Rough figures, taken from calculations and perturbed at random

formula	system	method	result
monoclinic HfO2	Ba on Hf's site next to S on O's site	approximate HSE06	binding energy (positive if they attract) (Ba_Hf(-2) + S_O(0) → Ba_Hf–S_O(-2)) 0.41 eV
θ-Al2O3	single H interstitial adjacent to one Mg atom in place of a host Al atom	approximate HSE06	binding energy evaluated at mid-gap 1.49 eV